Within ML-r²SCAN, C7H7BO3 (Cc) is found to have a shear modulus of 6.3 GPa.
Within ML-r2SCAN+rVV10, the monolayer ZrNCl/Cu(111) interface is found to have a rigid work of separation of 0.37 J m⁻².